According to ML-r²SCAN, BeV on amorphous ZrO2 (remark: a learned potential made the glass) has an unrelaxed W_sep of 3.44 J m-2.

According to ML-HSE, substitutional Sb on the Ge site (SbGe) in hexagonal Ge3N4 (trigermanium tetranitride) (P63/m, no. 176) (remark: further charges may be stable) has an ε(+/0) − E_v of 3.08 eV.

At the ML-r²SCAN+rVV10 level, the Fd-3m La2Sn2O7(100)/Fm-3m NaBr(110) interface, coincidence cell 2 (remark: this method failed a lab check) shows a work of separation W_sep of 0.88 J m-2.

At the ML-r²SCAN+rVV10 with HSE06 band edges level, Fm-3m ScS(100) on F-43m GaN(110), fit 2 (remark: this method failed a lab check) shows an electron injection barrier of 0.62 eV.

According to ML-r²SCAN with HSE06's shift, amorphous Al0.84Ti0.16O0.69N0.59 (remark: a learned potential made the glass; this method failed a lab check) has a predicted Tauc gap of 3.56 eV.

At the ML-r²SCAN+rVV10 level, amorphous B27H27N38Si8 (ρ = 1.950 g/cm³) (remark: a learned potential made the glass) shows an E of 102 GPa.

According to ML-r²SCAN+U, monoclinic Fe2Li3O5 (Cm, no. 8) has a ΔH_f of -1.88 eV per atom.

At the ML-r²SCAN+U level, monoclinic V5Hf2Ca3P6O31 (C2, no. 5) (remark: without LO-TO splitting) shows a maximum zone-center phonon frequency (no LO-TO splitting) of 1150 1/cm.

At the ML-r²SCAN, quasi-harmonic to first order level, cubic Al3Si (Pm-3n, no. 223) shows a mean linear thermal expansion coefficient at room temperature from r2SCAN of 21.4 ppm/°C.

At the ML-r²SCAN+rVV10 level, tetragonal TiCdCu2S4 (I-4, no. 82) (T = 300 K) shows an isotopically pure lattice thermal conductivity of 2.90 W/(m·K).

At the ML-r²SCAN+rVV10 level, the (100) facet of monoclinic GaOCl (gallium oxide chloride) (C2/m, no. 12) shows a VBM depth below vacuum of 8.09 eV.

At the ML model of a learned potential level, amorphous Ge42As17Te23Se18 shows a dens. of 4.97 g/cc.

At the ML-r²SCAN level, CaSiInAu (P4mm) shows a shear modulus of 26.5 GPa.

According to ML-r²SCAN+rVV10, the F-43m LuNiSb(110)/Pca21 Bi2MoO6(100) interface (remark: this method failed a lab check) has a work of separation W_sep of 1.74 J m-2.

At the ML-r²SCAN level, ScAs on Si(111), with segregated Y shows a specific interfacial energy of 0.39 J m-2.

At the ML-HSE06 + spin-orbit coupling level, the ZnSe0.8125Te0.1875/Zn0.375Mg0.625Se interface, pseudomorphic on GaAs(001) (remark: this method failed a lab check) shows a conduction band offset of the second layer with respect to the first layer of 0.13 eV.